Output of a DFT surrogate for materials that may not exist (not calculations)

triclinic Ag4Al6O2Te9 [P1] by ML-r²SCAN -> effective hole mass 0.80 m0